## monoclinic Sn$_{2}$GeAs$_{4}$ (#7), Ca interstitial defect
an ML model of the study of a defect (r²SCAN, against HSE06's band edges) results
remark: further charges may be stable
defect formation energy E$_{f}$ (E$_{F}$ at midgap, most favorable chemical potentials): 1.68 eV

## tetragonal BaMgRuP (#129)
ML-r²SCAN+rVV10 results
compression modulus: 45.0 GPa

## hexagonal Ta$_{4}$CN$_{3}$H$_{3}$ (#187), (21-30) slab
an ML model of the study of adsorption in HSE06 (starting from r²SCAN's structures) results
HSE06 adsorption energy of O: -1.82 eV

## triclinic FePtInO$_{5}$ (#2)
ML-r²SCAN results
G-modulus: 64 GPa